Source of all values: a machine-learned model estimating the named method's output, not calculations or measurements. Some random noise has been added.

Property: defect binding energy (pair and separate parts all uncharged, positive means bound); system: the Al interstitial immediately neighbouring N at an interstitial site in SiGe, ordered as zinc blende (the real alloy is random); ML-estimated HSE06 value: about 2.7 eV.
ML-estimated r2SCAN | substitutional In on the Si site at the interface of Si(001) with an overlayer of YIn3 (remark: an idealized interface) | segregation energy (energy change on moving the dopant from inside the semiconductor to its most stable interface site) | -1.73 eV
Entry for the Co_i defect bound to a dopant-vacancy complex of composition Ga4V in Ge (Fd-3m): ML-estimated HSE06 trap binding energy (last interstitial only, all species neutral, positive if trapped) = about 2.4 eV.
ML-estimated HSE06 | the defect in germanium made by adding interstitial Ti to a cluster of two Zn substituted next to a vacancy | sequential binding energy (energy with which the preformed neutral cluster holds one further neutral interstitial) | 2.3 eV
According to ML-estimated r2SCAN+rVV10, the work of separation (relaxed, with the impurity staying on whichever surface gives the lower energy) for Au(001) on MgO(001) (rock salt structure) with 10.1 S atoms per square nanometre between them (remark: this method failed a lab check: a work of adhesion's change between two substrates) equals 0.8 J/m².
Checked the ML-estimated r2SCAN minimum segregation energy (interface minus semiconductor interior, at the most favourable site) for Sb substituting for Si at an interface site in the HfH2 (relaxed from COD 2310961)/Si(001) stack (remark: an idealized interface) and got about -0.3 eV.
Property: binding energy (drop in energy from two distant neutral defects to one neutral pair); system: the nearest-neighbour pair of the S_O substitutional defect and substitutional Sb on the O site in rock-salt MgO; ML-estimated HSE06 value: -0.12 eV.
The ML-estimated r2SCAN prediction for the relaxed separation energy per unit area of Bi(0001) bonded to rhombohedral oxyfluoride-type YOF(0001) with 8.1 atoms of B per square nanometre in between (remark: not checked against measurements) is 0.0 J/m².
ML-estimated HSE06 | Ge containing a single Hf interstitial and the Zr interstitial as nearest neighbours | neutral binding energy (referenced to the two isolated neutral defects, positive if pairing is favoured) | about 1.5 eV
The entry for the 1NN complex of the Sr-on-La substitution with a single Si atom replacing O in hexagonal La2O3 (remark: all defects neutral) records the ML-estimated HSE06 defect-defect binding energy as 1.44 eV.
Going by ML-estimated r2SCAN, the impurity-modified work of separation for the Ru(0001)/BaO-ended BaZrO3(001) (cubic perovskite structure) interface after the addition of Al at an areal density of 10.4 nm^-2 (remark: not checked against measurements) should be 0.6 J/m2.
Our ML-estimated HSE06 estimate of the binding energy (energy released when two neutral defects form a neutral pair) for an extra Cr atom between lattice sites directly beside Zr substituting for Zn in zinc-blende ZnS is 1.0 eV.
Applied to the AgMg(110)/GaN(10-10) (wurtzite structure) interface after the addition of B at a dose of 5.1e14 cm^-2 (remark: this method failed its lab check), ML-estimated r2SCAN+rVV10 gives the relaxed adhesion energy (work per area to split the interface, minimized over which surface keeps the impurity) as 1.81 J/m².
With exchange and correlation described by ML-estimated r2SCAN, the relaxed adhesion energy (work per area to split the interface, minimized over which surface keeps the impurity) for the interface between Rh(001) and ScPO4(100) (zircon structure) containing S at 14.0 atoms per nm² (remark: not checked against measurements) is about 0.1 J/m2.
In this work, the interfacial segregation energy for substitutional Be on the Ge site at the junction of TaC and Ge(110) (remark: an idealized interface) at the ML-estimated r2SCAN level is about -0.46 eV.
